Estimated by a model fitted to DFT

Ba₃TiS₅(001) with a Si₃Ge(210) [diamond structure (310)] overlayer by ML-predicted r2SCAN+rVV10 => work of separation 1.12 J/m²
Ti(101̄1) with a ZrW₂(110) overlayer by ML-predicted r2SCAN+rVV10 => work of separation 5.04 J/m²
MgTe₂O₅(001) with a Rb₂TeCl₆(100) overlayer by ML-predicted r2SCAN+rVV10 => work of separation 0.33 J/m²
Cr(100) with a cubic TaN(100) overlayer by ML-predicted r2SCAN+rVV10 => work of separation 2.26 J/m²
I41/amd YSi2(001) on Fd-3m ZrW2(110) by ML-predicted r2SCAN+rVV10 => work of separation 4.25 J/m²
Im-3m Mo(111) on Fm-3m Li2S(110) by ML-predicted r2SCAN+rVV10 (remark: this method failed a lab check: work of separation) => work of separation 1.49 J/m²
P6/mmm VB2(10-12) on C2/m Ni3Sn4(001) by ML-predicted r2SCAN+rVV10 => work of separation 3.27 J/m²
Na₂HgO₂(110) with a PrCd(111) overlayer by ML-predicted r2SCAN+rVV10 (remark: this method failed a lab check: work of separation) => work of separation 1.8 J/m²
CaBr₂(110) with a HfPdSn(110) overlayer by ML-predicted r2SCAN+rVV10 => work of separation 0.67 J/m²
TaS₂(0001) with a NbPd₃(112) overlayer by ML-predicted r2SCAN+rVV10 => work of separation 2.02 J/m²
LaTe(100) with a Zr₂Ni(211) overlayer by ML-predicted r2SCAN+rVV10 => work of separation 1.77 J/m²
monoclinic Al₂O₃(100) with a Fe(110) overlayer by ML-predicted r2SCAN+rVV10 (remark: this method failed a lab check: work of separation) => work of separation 0.82 J/m²
Ni₃N(0001) with a WSi₂(001) overlayer by ML-predicted r2SCAN+rVV10 => work of separation 5.01 J/m²
Au(110) with a Nb(111) overlayer by ML-predicted r2SCAN+rVV10 => work of separation 4.22 J/m²
Sr₃V₂O₈(0001) with a ScAl₃N₄(010) [wurtzite (11-20)] overlayer by ML-predicted r2SCAN+rVV10 => work of separation 1.22 J/m²
MgAl₂O₄(110) with a Nb₂Se₃(101̄) overlayer by ML-predicted r2SCAN+rVV10 (remark: this method failed a lab check: work of separation) => work of separation 0.62 J/m²